Learned estimates of DFT results for materials that may not exist (not calculations).

Compound & Symmetry & System & Method & Remark & Result \\
\hline
hexagonal Ca$_5$Au$_3$ & No. 193 & - & ML-r2SCAN+rVV10 & - & transverse elastic wave velocity v$_t$ 1.64 km s⁻¹ \\
MgZn3Te4 & P-4m2 & neutral Te vacancy & ML-r2SCAN+rVV10 & - & M$_{tot}$(with vacancy) − M$_{tot}$(pristine) 0.001 Bohr magnetons \\
orthorhombic BaZnSnS$_4$ & No. 43 & 300 K & ML-r2SCAN+rVV10 & - & frequency below which phonons contribute 50% of κ$_L$ 30.3 cm-1 \\
Sc5Ni & Cmmm & - & ML-r²SCAN & - & plasmonic quality factor −ε$_1$/ε$_2$ at 633 nm 0.09 \\
triclinic NaB$_2$PSe$_2$ & No. 1 & antisite phosphorus on the selenium sublattice & ML-DD-RSH-CAM & further charges may be stable & (+1/0) defect level below the bottom of the conduction band 2.40 eV \\
tetragonal Ba$_4$In$_7$Ga$_7$Co$_2$ & No. 83 & - & ML-r²SCAN & - & absorptive part of the interband relative permittivity at 5 eV 5.04 \\
double perovskite Ca$_2$CrSbO$_6$ & - & - & ML-r2SCAN+U & - & maximum ω$_{LO}$(Γ) 746 cm-1 \\
tetragonal Li$_2$GaSb$_3$ & No. 115 & - & ML-r²SCAN & - & plasma frequency along the direction where it is highest 5.49 eV \\
monoclinic Zn$_2$Ge$_2$SbP$_3$ & No. 5 & - & ML-r2SCAN+rVV10 and r2SCAN & - & maximum longitudinal piezoelectric strain coefficient 0.9 pC/N \\
rhombohedral In$_2$SeF$_4$ & No. 166 & - & ML-r²SCAN & - & second-order elastic constant C$_{13}$ 35 GPa \\
trigonal BaPTeO$_6$ & No. 163 & - & ML-r²SCAN & - & CIELAB lightness 41.8 \\
rhombohedral Hg$_2$PdPt$_2$O$_8$ & No. 166 & 300 K & ML-r²SCAN & - & frequency below which phonons contribute 50% of κ$_L$ 49.2 cm-1 \\